Estimates from a network trained on simulations for possibly hypothetical materials (not simulated directly)

According to ML-r2SCAN+rVV10 with HSE06 band edges, the GaAsO4(01-12) [P3121]/BaSnO3(110) [Pm-3m] interface has a valence band discontinuity ΔEv (positive if higher in GaAsO4) of -1.14 eV.
According to ML-r2SCAN+rVV10 with HSE06 band edges, the OsAl2(101) [I4/mmm]/Ba2PCl(0001) [R-3m] interface, lattice match 2 has a valence band discontinuity ΔEv (positive if higher in OsAl2) of 0.45 eV.